{"compound": "AgMg(110)–WSi2(001) interface", "method": "ML-r2SCAN+rVV10", "remark": "this method failed a lab check", "work of separation W_sep [J m-2]": 2.3}
{"compound": "Pt(001) on V-ended SrVO3(001) (cubic perovskite structure)", "method": "ML-r2SCAN+rVV10", "remark": "this method failed a lab check", "work of separation W_sep [J m-2]": 1.7}
{"compound": "K(110)–B-terminated ScB2(0001) interface", "method": "ML-r2SCAN+rVV10", "remark": "this method failed a lab check", "work of separation W_sep [J m-2]": 1.9}
{"compound": "Ga(010)–Si2N2O(010) interface", "method": "ML-r2SCAN+rVV10", "remark": "this method failed a lab check", "work of separation W_sep [J m-2]": 1.7}
{"compound": "Ta(110) on PbWO4(001) (scheelite structure)", "method": "ML-r2SCAN+rVV10", "remark": "this method failed a lab check", "work of separation W_sep [J m-2]": 2.0}
{"compound": "Rh(111)–NaCl(110) interface", "method": "ML-r2SCAN+rVV10", "remark": "this method failed a lab check", "work of separation W_sep [J m-2]": 0.7}
{"compound": "Cd(0001) on IrO2(110) (rutile structure)", "method": "ML-r2SCAN+rVV10", "remark": "this method failed a lab check", "work of separation W_sep [J m-2]": 2.0}
{"compound": "Os(0001) on ZrO2(210) (polar orthorhombic hafnia structure)", "method": "ML-r2SCAN+rVV10", "remark": "this method failed a lab check", "work of separation W_sep [J m-2]": 1.5}
{"compound": "Ca(001) on CaO(110) (rock salt structure)", "method": "ML-r2SCAN+rVV10", "remark": "this method failed a lab check", "work of separation W_sep [J m-2]": 1.4}
{"compound": "Y(0001)–ZrSiO4(101) interface", "method": "ML-r2SCAN+rVV10", "remark": "this method failed a lab check", "work of separation W_sep [J m-2]": 2.0}
{"compound": "RuAl(110)–rock salt-type TaN(110) interface", "method": "ML-r2SCAN+rVV10", "remark": "this method failed a lab check", "work of separation W_sep [J m-2]": 4.1}
{"compound": "Ir(001) on Hf-ended HfB2(0001) (aluminium diboride structure)", "method": "ML-r2SCAN+rVV10", "remark": "this method failed a lab check", "work of separation W_sep [J m-2]": 6.6}
{"compound": "Pd(001)–Zr-terminated ZrB2(0001) interface", "method": "ML-r2SCAN+rVV10", "remark": "this method failed a lab check", "work of separation W_sep [J m-2]": 5.6}
{"compound": "Al3Sc(111) on Al-ended LiAlO2(101) (γ-LiAlO2 structure)", "method": "ML-r2SCAN+rVV10", "remark": "this method failed a lab check", "work of separation W_sep [J m-2]": 1.6}
{"compound": "Os(0001)–SrF2(111) interface", "method": "ML-r2SCAN+rVV10", "remark": "this method failed a lab check", "work of separation W_sep [J m-2]": 0.6}
{"compound": "Na(110)–LaGaO3(100) interface", "method": "ML-r2SCAN+rVV10", "remark": "this method failed a lab check", "work of separation W_sep [J m-2]": 0.9}